| Crystal | Symmetry | Method | Formation enthalpy [eV/atom] |
|---|---|---|---|
| SrGeSe2 | #62 | ML-r²SCAN+rVV10 | -1.3 |